# Neural-network predictions for possibly hypothetical materials (not calculations)

With ML-r²SCAN, we obtain for La6AlPd2 (P21/c) a shear modulus G of 12.5 GPa. With ML-r²SCAN, we obtain for ScPaTc2W4 (Fmmm) an intrinsic resistivity at 300 K of 28.7 μΩ cm. Calculations on the In0.625Ga0.375As0.1875P0.8125/AlxGa1−xAs (x = 0.5) interface, pseudomorphic on InP(001) with ML-HSE06 + spin-orbit coupling (remark: this method failed a lab check) yield a barrier height for electrons going from In0.625Ga0.375As0.1875P0.8125 to Al0.5Ga0.5As of 0.40 eV. With ML-r2SCAN+rVV10, we obtain for CaTi3H18C3N2O7 (C2/m) a predicted band gap of 3.27 eV. With ML-HSE06 + spin-orbit coupling, we obtain for the ZnxMg1−xTe (x = 0.625)/InxGa1−xAs (x = 0.4375) interface, pseudomorphic on In0.8125Ga0.1875Sb(001) (remark: this method failed a lab check) a barrier height for holes going from Zn0.625Mg0.375Te to In0.4375Ga0.5625As of -0.64 eV. Calculations on amorphous Hf0.8Mg0.2O1.1N0.47 on 4H-SiC with ML-r2SCAN with hybrid band edges (remark: a learned potential made the glass; this method failed a lab check) yield a barrier height for electrons going from 4H-SiC to Hf0.8Mg0.2O1.1N0.47 of 0.22 eV. With ML-r2SCAN+rVV10, we obtain for monolayer GaS on Ga(010) an unrelaxed interfacial cleavage energy of 0.23 J/m^2. Calculations on the (103) face of ordered Cs2Te0.25Se0.75 (I4/mmm) (from the bulk band edges) with ML-HSE yield an E_vac − E_VBM of 3.10 eV. Calculations on Si–La–Sr–O glass (24.8 at.% Si, 8.5 at.% La, 2.1 at.% Sr and 64.5 at.% O) with ML-r²SCAN (remark: a learned potential made the glass) yield an ε(0) of 8.8. Calculations on Ti3VO8 (C222) (at a temperature of 300 K) with ML-r²SCAN yield a κL (isotopically pure) of 8.0 W/(m K). Calculations on amorphous S23Si77 with ML-r2SCAN+rVV10 (remark: a learned potential made the glass) yield a mass density of 2.65 g/cm3. With ML-HSE, we obtain for HgCa5O6 (C2/m) a predicted band gap of 3.36 eV. With ML-r²SCAN, we obtain for Nb4Co6PS20 (Cm) an intrinsic resistivity at 300 K of 170 μΩ cm. Calculations on monolayer GaTe on CoSi2(111) with ML-r2SCAN+rVV10 yield an unrelaxed interfacial cleavage energy of 0.33 J/m^2. Calculations on NaIn2AsSe2 (I-4m2) with ML-r2SCAN+rVV10 yield a formation enthalpy of -0.75 eV/atom. With ML-r2SCAN+U, we obtain for nickel oxalate (P21/c) (at a temperature of 300 K) a κL (isotopically pure) of 7.6 W/(m K).